Machine-learning estimates, not calculations

estimated hybrid DFT (HSE06) gives a vacancy of Hf next to interstitial Fe in monoclinic HfO2 (P21/c) a pairing energy (EF at midgap, positive if bound) of 4.11 eV.

ML-hybrid DFT (HSE06) gives a nearest-neighbor Cl(O)–Sc(Sn) pair in rutile SnO2 a pairing energy ((Cl(O)–Sc(Sn))[0] formed from Cl(O)[+] + Sc(Sn)[−], positive if bound) of 0.86 eV.

surrogate hybrid DFT (HSE06) predicts that a nearest-neighbor Ta(Hf)–C(i) pair in ordered Hf0.5Zr0.5O2 (Pc) (ordered arrangement of the alloy atoms) (remark: shallow levels aren't counted) has an E(5+/+) - E_VBM of 2.91 eV.

ML-estimated hybrid DFT (HSE06) predicts that a nearest-neighbor In(Zr)–Ti(Zr) pair in monoclinic ZrO2 (P2_1/c) (remark: shallow levels aren't counted) has an E(0/−) - E_VBM of 0.67 eV.

surrogate hybrid DFT (HSE06) predicts that a nearest-neighbor Te(O)–Ni(i) pair in sapphire (Al2O3) (remark: shallow levels aren't counted) has an E(+/0) - E_VBM of 4.43 eV.

estimated hybrid DFT (HSE06) gives a nearest-neighbor Cd(La)–Ga(Al) pair in rhombohedral LaAlO3 (R-3c) a pairing energy ((Cd(La)–Ga(Al))[0] formed from Cd(La)[0] + Ga(Al)[0], positive if bound) of 0.09 eV.

ML-hybrid DFT (HSE06) gives a nearest-neighbor Si(Sc)–Ti(Sc) pair in cubic Sc2O3 (Ia-3) a pairing energy ((Si(Sc)–Ti(Sc))[0] formed from Si(Sc)[+] + Ti(Sc)[−], positive if bound) of 0.55 eV.

ML-hybrid DFT (HSE06) predicts that As on N's site next to interstitial N in wurtzite AlN (P63mc) (remark: shallow levels aren't counted) has an E(3+/2+) - E_VBM of 0.95 eV.

surrogate DFT (r2SCAN) gives Nb migration by the interstitial mechanism in BN (F-43m) (zinc-blende, charge +3) a migration barrier of 2.18 eV.

ML-hybrid DFT (HSE06) gives a nearest-neighbor Si(Ga)–Co(i) pair in zinc-blende GaAs (remark: shallow levels aren't counted) an E(2+/0) - E_VBM of 1.26 eV.

surrogate DFT (r2SCAN) predicts that vacancy-assisted diffusion of substitutional Mg on Si sites in C54 TiSi2 has a migration barrier of 1.14 eV.

ML-predicted hybrid DFT (HSE06) predicts that a nearest-neighbor S(O)–H(i) pair in bixbyite In2O3 (remark: shallow levels aren't counted) has an E(3+/+) - E_VBM of 1.24 eV.

ML-predicted hybrid DFT (HSE06) gives a nearest-neighbor Ga(Si)–Sn(Si) pair in beta-Si3N4 a pairing energy ((Ga(Si)–Sn(Si))[3−] formed from Ga(Si)[−] + Sn(Si)[2−], positive if bound) of -0.9 eV.

ML-predicted hybrid DFT (HSE06) predicts that a nearest-neighbor v(S)–Be(i) pair in 2H-WS2 (P6_3/mmc) (remark: shallow levels aren't counted) has an E_CBM - E(0/−) of 0.01 eV.

ML-hybrid DFT (HSE06) gives the complex formed by a substitutional Te dopant and interstitial vanadium in c-Si a pairing energy ((Te(Si)–vanadium(i))[2+] formed from Te(Si)[+] + vanadium(i)[+], positive if bound) of 0.34 eV.

estimated DFT (r2SCAN) gives interstitial Co (Co(i)) diffusion in rutile GeO2 (q=+2) a migration barrier of 0.42 eV.